## PbTiO3/Sr0.5Pb0.5TiO3 heterojunction grown on K0.5Ag0.5NbO3(001)
an ML model of a dielectric-dependent hybrid + SOC results
remark: this method failed a lab check
barrier height for holes going from the first layer to the second layer: 0.07 eV

## PdTe3 in P63mc, (10-10) surface
ML-DFT (r2SCAN) results
work function Φ: 4.76 eV

## RbLiF2 in P-42m
ML-hybrid DFT (HSE06) results
estimated E_gap: 8.56 eV

## Li9Y2Al5Zn3 in I41/amd
ML-DFT (r2SCAN) results
modulus of rigidity: 38.3 GPa

## NaLiC2 in Pnma, (011) surface
ML-r2SCAN+rVV10 results
valence band maximum below the vacuum level: 4.72 eV

## Ge3CoIr2 in P-3m1
ML-DFT (r2SCAN) results
bulk modulus B_0: 183 GPa

## Cu3Ru3O8 in C2/m, neutral V(O) center, O-rich
ML-DFT (r2SCAN) results
formation energy: 3.16 eV

## amorphous HfSiO4 with a crystalline TaN overlayer, with 2 O/nm² at the interface
ML-DFT (r2SCAN) results
remark: a learned potential made the glass; this method failed a lab check
effective gate work function φ_m,eff: 5.45 eV

## Cu(001) on ilmenite-type ZnTiO3(0001)
ML-r2SCAN+rVV10 with HSE06 band edges results
n-type Schottky barrier height: 1.83 eV

## amorphous aluminum magnesium tantalum titanium oxynitride (Al0.66Mg0.22Ta0.08Ti0.04O0.792N0.465)
an ML model of a learned potential results
ρ_mass: 3.64 g/cc

## Sr0.5Pb0.5HfO3/K0.5Na0.5Ta0.75Nb0.25O3 on PrScO3(001)
an ML model of a dielectric-dependent hybrid + SOC results
remark: this method failed a lab check
barrier height for holes going from the first layer to the second layer: 0.85 eV

## CuAl3O6 in Cm, V(O) center
ML-hybrid DFT (HSE06) results
remark: further charges may be stable
acceptor level (0/1-) above E_v: 1.85 eV